Estimated by a model fitted to DFT

Calculations on cubic ZnS(100) grown on PbFCl-type CaHBr(001) with ML-predicted r²SCAN+rVV10 yield a work of separation of 0.4 J/m².
Calculations on monoclinic InNbO$_4$(010) grown on tetragonal BaMoO$_4$(001) with ML-predicted r²SCAN+rVV10 yield a work of separation of 0.8 J/m².